Output of a DFT surrogate for real and hypothetical materials

P-6m2 MoP(10-10) on P-3m1 CaMg2N2(10-11) / ML-r²SCAN+rVV10 with HSE06 band edges (remark: this method failed a lab check) / n-type Schottky barrier: 2.36 eV